Surrogate-model predictions

wurtzite AlN, Br on N's site next to Sr on Al's site | ML-predicted HSE06 | binding energy (positive if they attract) (Fermi level at mid-gap) 1.48 eV
wurtzite BeO, Cl on the O site paired with P replacing an O atom | estimated HSE06 | binding energy (positive if they attract) (between neutral defects) 6.31 eV